Surrogate-model predictions

surrogate HSE06 run on diamond cubic Si [Fd-3m], interstitial Co next to interstitial F finished: binding energy (positive if they attract) (Fermi level at mid-gap) = 0.48 eV
ML-HSE06 run on alpha-Al2O3, substitutional Hf on the Al site adjacent to a vanadium interstitial finished: binding energy (positive if they attract) (between neutral defects) = 1.81 eV